Calculated results with some random noise added

approximate r2SCAN gives Ni_int(0) in MoS2 (bulk 2H) a migration enthalpy (within the (0 0 1) plane) of 1.14 eV. approximate HSE06 predicts that the interstitial Hf atom in charge state +2 in zircon, ZrSiO4 (remark: In r2SCAN a form with the displaced host atom further from the guest, or the host further rearranged, lies up to 0.1 eV below the lowest compact form) has a diffusion barrier (along [0 0 1]) of 0.69 eV. approximate r2SCAN predicts that Nb_Hf–V_Hf pair in the -3 charge state in HfO2 (monoclinic) has a rate-limiting migration barrier (along [0 0 1]) of 3.23 eV. approximate r2SCAN gives As on interstitial sites in charge state +3 in In2O3 [Ia-3] (bixbyite) a long-range migration barrier (in all three dimensions) of 1.9 eV. approximate HSE06 gives Sb_int in charge state +1 in Si3N4 [P63/m] (β-phase) a migration enthalpy (along [0 0 1]) of 0.61 eV.